Learned estimates of DFT results (not simulated directly).

ML-r²SCAN predicts that the Pd–Sn antisite pair in Pd7SnGe2 (#139) (charge: 0) has an energy cost of swapping two nearby atoms of 1.84 eV.

ML-r²SCAN gives the Co–Si antisite pair in Co5Si3 (#15) (charge: 0) an energy cost of swapping two nearby atoms of 1.25 eV.

ML-r²SCAN gives the Co–Nb antisite pair in NbCo2 (#194) (charge: 0) an energy cost of swapping two nearby atoms of 0.75 eV.

ML-r²SCAN predicts that the Zn–Au antisite pair in Au5Zn (#65) (charge: 0) has an energy cost of swapping two nearby atoms of 0.09 eV.

ML-r²SCAN predicts that Cs and Sn on each other's sites in CsAgSn3 (I4mm) (charge: 0) has an energy cost of swapping two nearby atoms of 1.75 eV.

ML-r²SCAN predicts that the P–Co antisite pair in MgCo2P (#164) (charge: 0) has an energy cost of swapping two nearby atoms of 2.99 eV.

ML-r²SCAN gives Ga and O on each other's sites in Sr8Ga2O (Cmcm) (charge: 0) an energy cost of swapping two nearby atoms of 2.53 eV.

ML-r²SCAN gives the Mg–Zn antisite pair in BaThMg3ZnTe7 (#10) (charge: 0) an energy cost of swapping two nearby atoms of 0.15 eV.

ML-r²SCAN gives the Cu–Hg antisite pair in Cu2HgBaSe4 (#121) (charge: 0) an energy cost of swapping two nearby atoms of 0.08 eV.

ML-r²SCAN predicts that the Mg–Ti antisite pair in MgTiMn4 (#216) (charge: 0) has an energy cost of swapping two nearby atoms of 0.38 eV.

ML-r²SCAN+rVV10 gives the Cd–Sb antisite pair in CdAlSbTe (#141) (charge: 0) an energy cost of swapping two nearby atoms of 2.60 eV.

ML-r²SCAN predicts that the Ir–Si antisite pair in Mg3Ir4Si4 (#217) (charge: 0) has an energy cost of swapping two nearby atoms of 2.72 eV.

ML-r²SCAN predicts that Ge and Sn on each other's sites in CoSnGe (Pmc21) (charge: 0) has an energy cost of swapping two nearby atoms of 0.11 eV.

ML-r²SCAN gives the Ba–Si antisite pair in BaSiO3 (#62) (charge: 0) an energy cost of swapping two nearby atoms of 6.44 eV.

ML-r²SCAN+rVV10 predicts that the Sb–La antisite pair in Ba3La2Sb4 (#20) (charge: 0) has an energy cost of swapping two nearby atoms of 4.28 eV.

ML-r²SCAN+rVV10 predicts that the Ga–S antisite pair in ordered In0.5Ga0.5S (#15) (charge: 0) has an energy cost of swapping two nearby atoms of 3.09 eV.

ML-r²SCAN+rVV10 gives the Cr–Np antisite pair in LiCrNpS4 (#74) (charge: 0) an energy cost of swapping two nearby atoms of 0.99 eV.

ML-r²SCAN predicts that the Li–Hg antisite pair in Li5Hg2 (#166) (charge: 0) has an energy cost of swapping two nearby atoms of 0.40 eV.

ML-r²SCAN+U gives the Ca–Fe antisite pair in CaFe3O(AsO4)3 (#11) (charge: 0) an energy cost of swapping two nearby atoms of 2.03 eV.

ML-r²SCAN predicts that Ir and Ge on each other's sites in IrGeAs (P213) (charge: 0) has an energy cost of swapping two nearby atoms of 3.59 eV.

ML-r²SCAN gives the B–Si antisite pair in B2SiO5 (#58) (charge: 0) an energy cost of swapping two nearby atoms of 1.05 eV.

ML-r²SCAN gives Cu and Hg on each other's sites in CuHg2AlTe4 (I-4) (charge: 0) an energy cost of swapping two nearby atoms of 0.21 eV.

ML-r²SCAN predicts that the Ca–Rh antisite pair in CaFe3Rh24 (#131) (charge: 0) has an energy cost of swapping two nearby atoms of 1.79 eV.

ML-r²SCAN predicts that the Ag–Ti antisite pair in Ti3VNi8Ag (#127) (charge: 0) has an energy cost of swapping two nearby atoms of 0.77 eV.